Estimates for ideal, clean interfaces

estimated r2SCAN+rVV10 predicts that rhombohedral BaSnF6(11-20) with an orthorhombic ScAlN2(010) [wurtzite (10-10)] overlayer has a work per unit area to separate the interface into two free surfaces of 1.7 J m-2.
estimated r2SCAN+rVV10 predicts that Cmcm Sr3Sn2O7(100) on Cmc21 SrBi2Ta2O9(100) has a work per unit area to separate the interface into two free surfaces of 1.4 J m-2.
estimated r2SCAN+rVV10 gives the CuPd(110)/NiSi2(110) (fluorite type) interface (remark: this method has passed no lab check, and failed one on pairs that react) a reversible work per unit area to separate the interface into two free surfaces of 3.7 J m-2.
estimated r2SCAN+rVV10 gives Pm-3n Nb3Au(100) on P4/mmm MnIr(112) a work per unit area to separate the interface into two free surfaces of 4.3 J m-2.
estimated r2SCAN+rVV10 predicts that the AgMg(110)/La-ended La2SiO5(010) (X1 oxyorthosilicate type) interface (remark: this method failed a lab check: a work of adhesion's change between two substrates) has a reversible work per unit area to separate the interface into two free surfaces of 0.9 J m-2.
estimated r2SCAN+rVV10 gives tetragonal Bi2O2Se(112) with a cubic Ta3Al2C(100) overlayer (remark: this method failed a lab check: work of separation) a work per unit area to separate the interface into two free surfaces of 2.8 J m-2.
estimated r2SCAN+rVV10 gives tetragonal SrHCl(001) with a γ′-Cu3Al(021) overlayer (remark: this method failed a lab check: work of separation) a work per unit area to separate the interface into two free surfaces of 0.4 J m-2.
estimated r2SCAN+rVV10 gives spinel ZnRh2O4(100) with a tetragonal AgAlSe2(101) overlayer a work per unit area to separate the interface into two free surfaces of 1.8 J m-2.
estimated r2SCAN+rVV10 predicts that rhombohedral AgInO2(01-12) with an α-V3S(110) overlayer (remark: this method failed a lab check: work of separation) has a work per unit area to separate the interface into two free surfaces of 2.1 J m-2.
estimated r2SCAN+rVV10 predicts that orthorhombic InPO4(011) with a rhombohedral La4Ti3O12(10-14) overlayer has a work per unit area to separate the interface into two free surfaces of 1.6 J m-2.
estimated r2SCAN+rVV10 gives aragonite-type NdBO3(100) with an orthorhombic ZnGeN2(010) overlayer a work per unit area to separate the interface into two free surfaces of 1.4 J m-2.
estimated r2SCAN+rVV10 gives wurtzite CuI(10-10) with a cubic TiC(100) overlayer (remark: this method failed a lab check: work of separation) a work per unit area to separate the interface into two free surfaces of 0.7 J m-2.
estimated r2SCAN+rVV10 gives cubic RbCl(110) with a tetragonal NbPd3(001) overlayer (remark: this method failed a lab check: work of separation) a work per unit area to separate the interface into two free surfaces of 0.6 J m-2.
estimated r2SCAN+rVV10 predicts that R-3m YOF(0001) on Fm-3m SrSe(100) has a work per unit area to separate the interface into two free surfaces of 0.3 J m-2.
estimated r2SCAN+rVV10 predicts that orthorhombic InVO4(001) with a fcc Ag(100) overlayer (remark: this method failed a lab check: work of separation) has a work per unit area to separate the interface into two free surfaces of 1.7 J m-2.
estimated r2SCAN+rVV10 gives Zr(0001) on B-ended ReB2(0001) (rhenium diboride structure) (remark: this method has passed no lab check, and failed one on pairs that react) a reversible work per unit area to separate the interface into two free surfaces of 4.9 J m-2.
estimated r2SCAN+rVV10 predicts that cubic AlAs(110) with a tetragonal AlInAs2(001) [zincblende (100)] overlayer has a work per unit area to separate the interface into two free surfaces of 0.8 J m-2.
estimated r2SCAN+rVV10 gives I-42d CdSiAs2(110) on R-3m RbLaS2(10-11) a work per unit area to separate the interface into two free surfaces of 0.4 J m-2.
estimated r2SCAN+rVV10 predicts that cubic AlAs(110) with a trigonal ZrTe2(0001) overlayer (remark: this method failed a lab check: work of separation) has a work per unit area to separate the interface into two free surfaces of 0.2 J m-2.
estimated r2SCAN+rVV10 gives Fm-3m ScSb(100) on I-43d Y2C3(100) a work per unit area to separate the interface into two free surfaces of 1.6 J m-2.
estimated r2SCAN+rVV10 predicts that trigonal Mg4Ta2O9(0001) with a body-centered tetragonal In(101) overlayer (remark: this method failed a lab check: work of separation) has a work per unit area to separate the interface into two free surfaces of 0.6 J m-2.
estimated r2SCAN+rVV10 gives tetragonal CuAl2(101) with a B2 VTc(111) overlayer a work per unit area to separate the interface into two free surfaces of 4.5 J m-2.
estimated r2SCAN+rVV10 gives trigonal BaMg2Sb2(10-11) with a layered antiperovskite Na4OI2(001) overlayer a work per unit area to separate the interface into two free surfaces of 0.3 J m-2.
estimated r2SCAN+rVV10 predicts that hexagonal BN(0001) with an α-V2C(010) overlayer (remark: this method failed a lab check: work of separation) has a work per unit area to separate the interface into two free surfaces of 1.1 J m-2.